# Approximate values from a learned model (not simulated directly)

Crystal, Symmetry, Method, Remark, Top optical phonon [cm-1]
BiO₆TeV, P2₁2₁2, ML-r²SCAN, without LO-TO splitting, 906
pyrochlore F₆Hg₂Ni₂O, -, ML-r2SCAN+U, without LO-TO splitting, 516
Cr₃H₃SiCO₆, P3̄, ML-r2SCAN+U, without LO-TO splitting, 3143
MgInTlTe4, I-4, ML-r2SCAN+rVV10, without LO-TO splitting, 245
Mg₃(BO₃)₂ (magnesium orthoborate), R3̄c, ML-r²SCAN, without LO-TO splitting, 1323
CoHfZr, Fmmm, ML-r²SCAN, without LO-TO splitting, 228
CrO3, P4/n, ML-r²SCAN, without LO-TO splitting, 1083
Cl₉Rb₃W₂, P6₃/mmc, ML-r2SCAN+U+rVV10, without LO-TO splitting, 339
Bi2MgRuO6, P21/c, ML-r²SCAN, without LO-TO splitting, 637
Ca2MnCrO6, C2/m, ML-r2SCAN+U, without LO-TO splitting, 745
AgC6N2H4SCl, Ima2, ML-r2SCAN+rVV10, without LO-TO splitting, 3327
BeIn₂Se₄, I4̄2m, ML-r2SCAN+rVV10, without LO-TO splitting, 491
BaNb₂O₆ (barium metaniobate), C2/c, ML-r2SCAN+U, without LO-TO splitting, 865
Li2Ca3B20C14, P63cm, ML-r2SCAN+U, without LO-TO splitting, 1397
FrK3Rb2In2I8, Pnma, ML-r2SCAN+rVV10, without LO-TO splitting, 139
SGe2TeO8, Cmmm, ML-r2SCAN+U, without LO-TO splitting, 922